All results below come from a machine-learned surrogate that estimates what the named method would give; none is a calculation or measurement. Some random noise has been added.

With surrogate r2SCAN, the interfacial dopant segregation energy for the Li_i defect at the buried interface of TiAl2-covered Si(001) (remark: an idealized interface) is about -0.3 eV.
We consider substitutional Bi placed at the Hf5Ge3-on-Ge(111) interface (remark: an idealized interface), for which the surrogate r2SCAN bulk-to-interface segregation energy is -0.60 eV.
If surrogate r2SCAN is used for interstitial vanadium at the interface of IrGe on Ge(110) (remark: an idealized interface), the resulting interface segregation energy (referenced to the dopant inside the semiconductor, negative if the best interface site attracts it) is -3.2 eV.
Surrogate r2SCAN puts the energy of segregation (dopant at the optimal interface site minus dopant in the semiconductor) for an interstitial Sc atom at the interface that SiGe(001) forms with Yb3Si5 (remark: an idealized interface) at -1.3 eV.
Going by surrogate r2SCAN, the best-site segregation energy (interface minus semiconductor interior) for interstitial Fe at the Si(001) face beneath a layer of TiRu (remark: an idealized interface) should be -2.60 eV.
